A machine-learned model estimated all of the following values to approximate the stated functional; they are not calculations or measurements. Some random noise has been added.

ML-HSE06 binding energy for zinc-blende InP containing the Ba_In substitutional defect and one O atom in place of a host P atom as nearest neighbours (remark: all defects neutral): 2.9 eV.
What does ML-HSE06 give for the neutral-state binding energy of BAs with substitutional Sb on the B site sitting right next to one Se atom in place of a host As atom? 0.6 eV.
Next is the H adatom immediately neighbouring one Cu atom adsorbed on the sheet in monolayer MoTe2, where ML-HSE06 puts the neutral complex binding energy at 1.2 eV.
With the ML-HSE06 functional, the neutral-pair binding energy (positive when the pair is more stable than its separate neutral parts) for substitutional H on the O site and substitutional Sb on the In site in adjacent positions in the InGaZnO4 lattice works out to 1.1 eV.
Method: ML-HSE06; property: association energy (energy released on pairing, with all species neutral); structure: the F adatom and the Co_W substitutional defect on neighbouring sites in monolayer WSe2; value: about 1.6 eV.
The defect binding energy (pair and separate parts all uncharged, positive means bound) for the first-neighbour pair formed by Cl substituting for Sb and Ti at a site normally held by Ga in GaSb (F-43m), according to ML-HSE06, is 0.5 eV.
Turning to the 1NN complex of the C-on-Ca substitution with Ta at an interstitial site in fluorite CaF2 (remark: all defects neutral), the ML-HSE06 pairwise binding energy amounts to 7.1 eV.
Using ML-HSE06, we find that the binding energy (neutral pair relative to its separate neutral parts, positive if bound) for the nearest-neighbour configuration of an extra Zr atom between lattice sites and substitutional Cl on the O site in ZrO2 (P21/c) is -0.8 eV.
System: In at a site normally held by Ti with Ca occupying one Ti site as its nearest neighbour in tetragonal SrTiO3; functional: ML-HSE06; neutral-pair binding energy: -0.85 eV.
Modelling the nearest-neighbour pair of Ag on the Zn sublattice and Au at an interstitial site in ZnO (P63mc) with ML-HSE06, one finds that the pair binding strength (energy by which the neutral pair lies below its separate neutral constituents) is 1.7 eV.
Entry for an extra Nb atom between lattice sites in the first coordination shell of Sc at a site normally held by Sn in SnO (remark: all defects neutral): ML-HSE06 binding energy = 0.3 eV.
The ML-HSE06 number for the pairing energy (isolated neutral defects minus neutral pair, positive if bound) of a pair of adjacent defects in GaSb comprising B substituting for Ga and a single Sb vacancy is 0.4 eV.
Here the binding energy for the 1NN complex of the Br_O substitutional defect with the Zr-on-Ti substitution in TiO2 (I41/amd) (remark: all defects neutral) is given by ML-HSE06 as about 0.88 eV.
The association energy (energy released on pairing, with all species neutral) obtained with ML-HSE06 for one Mn atom in an interstitial position and an extra F atom between lattice sites on neighbouring sites in zinc-blende GaP is about 1.72 eV.
The ML-HSE06 value of the binding energy for zinc-blende GaP containing an extra Ag atom between lattice sites and Au at an interstitial site as nearest neighbours (remark: all defects neutral) is 2.0 eV.
For a pair of adjacent defects in HfZrO4 comprising the Zn_i defect and Ti at a site normally held by Hf, we find the ML-HSE06 pair binding energy (neutral charge states, negative if unbound) to be 1.8 eV.
For monolayer WS2 with a single Ba atom replacing W sitting right next to a single Sn atom replacing W (remark: all defects neutral), the ML-HSE06 pairwise binding energy is about 1.2 eV.
Checked the ML-HSE06 neutral-pair binding energy (positive when the pair is more stable than its separate neutral parts) for a single Ag interstitial paired with F at an interstitial site at nearest-neighbour distance in litharge-type SnO and got about 0.6 eV.
